Formula & Space group & Method & Shear modulus [GPa] \\
\hline
Ba$_{2}$GeAs$_{2}$ & P2$_{1}$/c, monoclinic & ML-DFT (r2SCAN) & 23 \\